ML-r²SCAN+rVV10 predicts that C5H5Cl2CuNO (P21/c) has an effective electron mass in the c direction of 14.5 m₀.

ML-r2SCAN meta-GGA gives Fr3ErSb2O6 (P-3m1) an effective electron mass in the c direction of 2.41 m₀.

ML-r²SCAN+rVV10 gives BiCdSe2Br (Pnma) an effective electron mass in the c direction of 0.86 m₀.

ML-r²SCAN+rVV10 gives K4CrCu7I4Br8 (P-1) an effective electron mass in the c direction of 4.5 m₀.

ML-r²SCAN+rVV10 gives Sr2LiTlCl6 (strontium lithium thallium chloride) (R3) an effective electron mass in the c direction of 1.15 m₀.

ML-r2SCAN meta-GGA gives TlS(SH) (Pmn21) an effective electron mass in the c direction of 0.269 m₀.

ML-r2SCAN meta-GGA gives LuFe3(BO3)4 (R32) an effective electron mass in the c direction of 32 m₀.

ML-r2SCAN meta-GGA predicts that NbCdBiPtO7 (I222) has an effective electron mass in the c direction of 1.19 m₀.

ML-r2SCAN meta-GGA predicts that MgZn2WN4 (magnesium zinc tungsten nitride) (Pmn21) has an effective electron mass in the c direction of 1.11 m₀.

ML-r²SCAN+U gives V16Si3Bi3O34 (R-3m) an effective electron mass in the c direction of 14.4 m₀.

ML-r²SCAN+rVV10 predicts that BrOF3 (P212121) has an effective electron mass in the c direction of 3.1 m₀.

ML-r2SCAN meta-GGA predicts that intermetallic Cs2AgPb (Cmcm) has an effective electron mass in the c direction of 0.50 m₀.

ML-r2SCAN meta-GGA predicts that chlorine pentafluoride (Cmc21) has an effective electron mass in the c direction of 2.82 m₀.

ML-r²SCAN+rVV10 predicts that ordered Sr2BeSn0.25Ge0.75S5 (P-1) has an effective electron mass in the c direction of 1.34 m₀.

ML-r²SCAN+rVV10 gives HgIn4P4Te (C2/c) an effective electron mass in the c direction of 0.071 m₀.

ML-r2SCAN meta-GGA gives RbNaPbC18F22 (Cm) an effective electron mass in the c direction of 2.76 m₀.

ML-r2SCAN meta-GGA predicts that Ba6MoRu2PtO17 (P21/c) has an effective electron mass in the c direction of 15.2 m₀.

ML-r²SCAN+rVV10 gives ordered Hg0.5Zn0.5Se (Pmn21) an effective electron mass in the c direction of 0.062 m₀.

ML-r²SCAN+U+rVV10 predicts that YbPu4TlBr12 (P-31m) has an effective electron mass in the c direction of 22.5 m₀.

ML-r²SCAN+rVV10 gives BaHfSe3 (barium hafnium selenide) (Pnma) an effective electron mass in the c direction of 0.92 m₀.

ML-r²SCAN+U gives ordered Sr0.75Ca0.25CuF4 (P-1) an effective electron mass in the c direction of 21.6 m₀.

ML-r²SCAN+rVV10 gives HgCaTe2 (mercury calcium telluride) (R3m) an effective electron mass in the c direction of 0.130 m₀.

ML-r²SCAN+rVV10 predicts that Ca2B2Se2S3 (P-3m1) has an effective electron mass in the c direction of 3.8 m₀.

ML-r2SCAN meta-GGA gives Ba2ZnV2O8 (R-3m) an effective electron mass in the c direction of 4.8 m₀.

ML-r2SCAN meta-GGA gives RbBi(SO4)2 (R-3) an effective electron mass in the c direction of 3.4 m₀.

ML-r²SCAN+rVV10 predicts that Sb2TeSe2 (R3m) has an effective electron mass in the c direction of 0.42 m₀.

ML-r²SCAN+rVV10 predicts that H3YO3 (P32) has an effective electron mass in the c direction of 0.62 m₀.

ML-r²SCAN+rVV10 predicts that GeB2Se3O (P21) has an effective electron mass in the c direction of 1.00 m₀.

ML-r²SCAN+rVV10 gives BeH30Pb2C21O3 (Cmm2) an effective electron mass in the c direction of 2.32 m₀.

ML-r2SCAN meta-GGA gives ZnBe2Se2S (Imm2) an effective electron mass in the c direction of 0.52 m₀.

ML-r2SCAN meta-GGA gives AgTe2F11 (Ima2) an effective electron mass in the c direction of 2.53 m₀.

ML-r²SCAN+U gives Ba7Mg21Cu2Ni2O32 (P-1) an effective electron mass in the c direction of 10.4 m₀.